Predictions of a model fitted to DFT for possibly hypothetical materials

La (111)–tungsten carbide-structured TaN (10−10) interface; ML-r2SCAN+rVV10 (remark: this method failed a lab check); work of interfacial separation per unit area 2.7 J/m^2
Cr (110)–ZrSi (111) interface; ML-r2SCAN+rVV10 (remark: this method failed a lab check); work of interfacial separation per unit area 3.6 J/m^2
Sb (0001)–PtCoO2 (01−12) interface; ML-r2SCAN+rVV10 (remark: this method failed a lab check); work of interfacial separation per unit area 1.0 J/m^2
Re (0001)–HfN (110) interface; ML-r2SCAN+rVV10 (remark: this method failed a lab check); work of interfacial separation per unit area 4.2 J/m^2
Pd(001) on RhSi(001) (FeSi structure); ML-r2SCAN+rVV10 (remark: this method failed a lab check); work of interfacial separation per unit area 3.9 J/m^2
Re (0001)–V-terminated VB2 (0001) interface; ML-r2SCAN+rVV10 (remark: this method failed a lab check); work of interfacial separation per unit area 5.9 J/m^2
La (111)–LiCl (110) interface; ML-r2SCAN+rVV10 (remark: this method failed a lab check); work of interfacial separation per unit area 0.6 J/m^2
Mo (110)–Bi2O3 (−101) interface; ML-r2SCAN+rVV10 (remark: this method failed a lab check); work of interfacial separation per unit area 2.1 J/m^2
Ir(001) on Al-ended Ti2AlC(0001) (211 MAX structure); ML-r2SCAN+rVV10 (remark: this method failed a lab check); work of interfacial separation per unit area 5.5 J/m^2
Cu (111)–C-terminated MoC (0001) interface; ML-r2SCAN+rVV10 (remark: this method failed a lab check); work of interfacial separation per unit area 4.6 J/m^2
Pb(111) on NbN(001) (rock salt structure); ML-r2SCAN+rVV10 (remark: this method failed a lab check); work of interfacial separation per unit area 1.0 J/m^2
W (110)–Li-terminated LiAlO2 (101) interface; ML-r2SCAN+rVV10 (remark: this method failed a lab check); work of interfacial separation per unit area 1.1 J/m^2
Re (0001)–Ti-terminated Ti2AlC (0001) interface; ML-r2SCAN+rVV10 (remark: this method failed a lab check); work of interfacial separation per unit area 5.5 J/m^2
Al (111)–N-terminated Ta2N (0001) interface; ML-r2SCAN+rVV10 (remark: this method failed a lab check); work of interfacial separation per unit area 2.2 J/m^2
Rh (111)–NiSi2 (110) interface; ML-r2SCAN+rVV10 (remark: this method failed a lab check); work of interfacial separation per unit area 4.6 J/m^2
Y(0001) on ReB2(10−10) (rhenium diboride structure); ML-r2SCAN+rVV10 (remark: this method failed a lab check); work of interfacial separation per unit area 4.3 J/m^2